{"compound": "junction between PbSnO₃ and SrZrO₃ on SrZr₀.₅Hf₀.₅O₃(001)", "method": "an ML model of a dielectric-dependent hybrid+SOC", "remark": "this method failed a lab check", "conduction band offset of SrZrO₃ with respect to PbSnO₃ [eV]": 1.95}
{"compound": "CuInZrSe₃", "space_group": "Cmcm, No. 63", "system": "tin atom occupying an indium lattice site", "method": "ML-r2SCAN with HSE06 band edges", "remark": "further charges may be stable", "transition level ε(+/0) measured from the VBM [eV]": 0.77}
{"compound": "Ca₂La₉Sc₄Ir₆", "space_group": "C2/m, No. 12", "method": "ML-PBEsol", "G-modulus [GPa]": 15.3}
{"compound": "W₂₆S₅₃", "space_group": "Cm, No. 8", "method": "ML-r2SCAN+rVV10", "orientation-averaged linear expansion coefficient α(300 K) [ppm/K]": 6.9}
{"compound": "YInTe₃", "space_group": "Cmc2₁, No. 36", "system": "tellurium self-interstitial", "method": "ML-r2SCAN+rVV10 with HSE06 band edges", "remark": "further charges may be stable", "transition level ε(+/0) measured from the VBM [eV]": 0.18}
{"compound": "Ru(Al) alloy at 700 K", "method": "ML-r²SCAN", "free energy of solute segregation to grain boundaries [eV]": -0.36}
{"compound": "Ba12HgPt5S18", "space_group": "P-1", "system": "(111) surface", "method": "ML-r²SCAN", "IP [eV]": 3.67}
{"compound": "KIn2F7", "space_group": "P2/m", "method": "ML-r2SCAN+U", "conduction-band effective mass [m₀]": 0.55}